γ-Sr$_2$GeSe$_4$ / ML-r2SCAN / average lattice thermal conductivity κ$_L$ at room temperature without isotope scattering (Boltzmann transport equation, r2SCAN) 0.54 W m⁻¹ K⁻¹
Sr2AgScS4 (R3c), at 300 K / ML-r²SCAN+rVV10 / κ$_L$ (isotopically pure) 1.09 W m⁻¹ K⁻¹
BaCaMgTeO$_6$ (#216), 300 K / ML-r2SCAN / κ$_L$ (isotopically pure) 2.45 W m⁻¹ K⁻¹
Li$_{12}$AgTi$_5$Si$_6$O$_{29}$ (#15), 300 K / ML-r2SCAN / κ$_L$ (isotopically pure) 2.82 W m⁻¹ K⁻¹
Mg3GeO5 (P4/nmm), at 300 K / ML-r2SCAN / κ$_L$ (isotopically pure) 6.5 W m⁻¹ K⁻¹
Dy$_2$Er$_{12}$In$_3$Ag$_3$Se$_2$S$_{25}$ (#2), 300 K / ML-r²SCAN+rVV10 / κ$_L$ (isotopically pure) 0.99 W m⁻¹ K⁻¹
Sr$_2$GaGeN (#11) / ML-r²SCAN+rVV10 / average lattice thermal conductivity κ$_L$ at room temperature without isotope scattering (Boltzmann transport equation, r2SCAN) 4.1 W m⁻¹ K⁻¹
Li8Mg4Hg3ZnP8 (P-4m2), at 300 K / ML-r2SCAN / κ$_L$ (isotopically pure) 1.71 W m⁻¹ K⁻¹
Li$_6$CuAs$_4$O$_{10}$ (#2), 300 K / ML-r2SCAN / κ$_L$ (isotopically pure) 3.8 W m⁻¹ K⁻¹
Cu$_2$ZnO$_4$ (#57), 300 K / ML-r2SCAN / κ$_L$ (isotopically pure) 10.5 W m⁻¹ K⁻¹
Ba3Ga3TaPb2O14 (I-4) / ML-r2SCAN / average lattice thermal conductivity κ$_L$ at room temperature without isotope scattering (Boltzmann transport equation, r2SCAN) 2.14 W m⁻¹ K⁻¹
BeAl2GeS6 (P-1) / ML-r²SCAN+D4 / average lattice thermal conductivity κ$_L$ at room temperature without isotope scattering (Boltzmann transport equation, r2SCAN) 7.5 W m⁻¹ K⁻¹
WTcS$_3$Cl (#2), temperature: 300 / ML-r²SCAN+rVV10 / average lattice thermal conductivity κ$_L$ at room temperature without isotope scattering (Boltzmann transport equation, r2SCAN) 29.9 W m⁻¹ K⁻¹
K$_2$TlAs (#11), 300 K / ML-r2SCAN / κ$_L$ (isotopically pure) 0.68 W m⁻¹ K⁻¹
Mg$_2$HgSeS$_2$ (#36) / ML-r²SCAN+rVV10 / average lattice thermal conductivity κ$_L$ at room temperature without isotope scattering (Boltzmann transport equation, r2SCAN) 1.72 W m⁻¹ K⁻¹
Li$_3$Ag(NO$_3$)$_4$ (#4), 300 K / ML-r2SCAN / κ$_L$ (isotopically pure) 0.80 W m⁻¹ K⁻¹
Al4Cd6Ga2Te15 (P-6c2), at 300 K / ML-r²SCAN+rVV10 / κ$_L$ (isotopically pure) 1.56 W m⁻¹ K⁻¹
Na3Ca7SnAs7 (Ibca) / ML-r2SCAN / average lattice thermal conductivity κ$_L$ at room temperature without isotope scattering (Boltzmann transport equation, r2SCAN) 1.38 W m⁻¹ K⁻¹
RaSr$_2$GaO$_4$F (#140), 300 K / ML-r2SCAN / κ$_L$ (isotopically pure) 2.84 W m⁻¹ K⁻¹
PdHf$_7$O$_{16}$ (#123), 300 K / ML-r2SCAN / κ$_L$ (isotopically pure) 7.0 W m⁻¹ K⁻¹
ScB$_3$N$_4$ (#215), temperature: 300 / ML-r2SCAN / average lattice thermal conductivity κ$_L$ at room temperature without isotope scattering (Boltzmann transport equation, r2SCAN) 37 W m⁻¹ K⁻¹
ZnSiAsP (Cc), at 300 K / ML-r2SCAN / κ$_L$ (isotopically pure) 22.5 W m⁻¹ K⁻¹
YPSe$_2$S$_2$ (#2), 300 K / ML-r²SCAN+rVV10 / κ$_L$ (isotopically pure) 1.86 W m⁻¹ K⁻¹
CaGaSbO (#186), 300 K / ML-r2SCAN / κ$_L$ (isotopically pure) 4.9 W m⁻¹ K⁻¹
ZrV2O7 (Pa-3), at 300 K / ML-r2SCAN / κ$_L$ (isotopically pure) 1.39 W m⁻¹ K⁻¹
SrAlIn$_2$GeF$_7$ (#156), temperature: 300 / ML-r2SCAN / average lattice thermal conductivity κ$_L$ at room temperature without isotope scattering (Boltzmann transport equation, r2SCAN) 0.81 W m⁻¹ K⁻¹
Li3Tl3V2O7 (P21), at 300 K / ML-r²SCAN+U / κ$_L$ (isotopically pure) 0.75 W m⁻¹ K⁻¹
V4S9Br4 (P4/nmm), at 300 K / ML-r²SCAN+rVV10 / κ$_L$ (isotopically pure) 1.55 W m⁻¹ K⁻¹
ZrPdGe (#216), temperature: 300 / ML-r2SCAN / average lattice thermal conductivity κ$_L$ at room temperature without isotope scattering (Boltzmann transport equation, r2SCAN) 20.0 W m⁻¹ K⁻¹
Th4UO10 (R-3m), at 300 K / ML-r²SCAN+U / κ$_L$ (isotopically pure) 7.9 W m⁻¹ K⁻¹
CsRbZrTaS$_{10}$ (#2), 300 K / ML-r²SCAN+rVV10 / κ$_L$ (isotopically pure) 0.71 W m⁻¹ K⁻¹
Cd$_6$GeSb$_6$Te$_{12}$Se$_4$ (#158), 300 K / ML-r²SCAN+rVV10 / κ$_L$ (isotopically pure) 0.69 W m⁻¹ K⁻¹